Approximate values from a learned model for possibly hypothetical materials (not simulated directly):

When CrO6TeTi (P312) is calculated with ML-r²SCAN+U (remark: without LO-TO splitting), the top optical phonon is 738 cm⁻¹. When AgRb2Sb (Cmcm) is calculated with ML-r²SCAN+rVV10 (remark: without LO-TO splitting), the top optical phonon is 183 cm⁻¹. We ran ML-r²SCAN on Ge2HfO9Sr3 (P-3m1) (remark: without LO-TO splitting) and found that its top optical phonon is 834 cm⁻¹. When CsSnTe2 (P-1) is calculated with ML-r²SCAN+rVV10 (remark: without LO-TO splitting), the top optical phonon is 200 cm⁻¹. When La3Al2Si3 (Cmcm) is calculated with ML-r²SCAN (remark: without LO-TO splitting), the top optical phonon is 387 cm⁻¹. When BrF2Sb (Pca21) is calculated with ML-r²SCAN (remark: without LO-TO splitting), the top optical phonon is 505 cm⁻¹. We ran ML-r²SCAN on Li5Ce5B48 (Pmmm) (remark: without LO-TO splitting) and found that its top optical phonon is 1389 cm⁻¹. When NdP3O9·3H2O (P-6) is calculated with ML-r²SCAN (remark: without LO-TO splitting), the top optical phonon is 3775 cm⁻¹.